Estimates for ideal, clean interfaces

| compound | method | remark | result |
|---|---|---|---|
| P63/mmc SrCuAs(10-10) on P63mc BeO(10-10) | ML-predicted r2SCAN+rVV10 | - | separation work 0.6 J/m² |
| GeSe(100)/tetragonal BaTiO$_3$(110) stack | ML-predicted r2SCAN+rVV10 | - | separation work 0.5 J/m² |
| NbIr$_3$(110)/Ca(111) stack | ML-predicted r2SCAN+rVV10 | - | separation work 3.4 J/m² |
| Pt3Sn(111) on ZrN(110) (rock salt structure) | ML-predicted r2SCAN+rVV10 | this method has passed no lab check, and failed one on pairs that react | ideal work of separation (W$_{sep}$) 3.4 J/m² |
| MnIr(110)/Be(10$\bar{1}$0) stack | ML-predicted r2SCAN+rVV10 | - | separation work 4.4 J/m² |
| Ta$_4$N$_5$(001)/Mo$_3$Ga(100) stack | ML-predicted r2SCAN+rVV10 | - | separation work 3.6 J/m² |
| PtSi(100)/Ti$_3$AlC$_2$(0001) stack | ML-predicted r2SCAN+rVV10 | - | separation work 4.4 J/m² |
| HoAs(100)/NbFeSb(100) stack | ML-predicted r2SCAN+rVV10 | this method failed a lab check: work of separation | separation work 2.2 J/m² |
| RuIn$_3$(101)/InGaP$_2$(100) [zincblende (110)] stack | ML-predicted r2SCAN+rVV10 | - | separation work 1.5 J/m² |
| YScO$_3$(001)/Pb$_2$O$_3$(100) stack | ML-predicted r2SCAN+rVV10 | - | separation work 1.2 J/m² |
| GaAs(111)A/GaP(111)B stack | ML-predicted r2SCAN+rVV10 | - | separation work 2.5 J/m² |
| PdSi(101)/RbAlF$_4$(100) stack | ML-predicted r2SCAN+rVV10 | this method failed a lab check: work of separation | separation work 0.4 J/m² |
| PrHg(111)/IrSi(101) stack | ML-predicted r2SCAN+rVV10 | - | separation work 2.8 J/m² |
| Fm-3m TiC(100) on I-42d CuAlSe2(110) | ML-predicted r2SCAN+rVV10 | this method failed a lab check: work of separation | separation work 0.9 J/m² |
| Mg(10$\bar{1}$1)/VFeSb(110) stack | ML-predicted r2SCAN+rVV10 | this method failed a lab check: work of separation | separation work 2.2 J/m² |
| Al(001)/SrF$_2$(110) | ML-predicted r2SCAN+rVV10 | this method failed a lab check: a work of adhesion's change between two substrates | ideal work of separation (W$_{sep}$) 0.4 J/m² |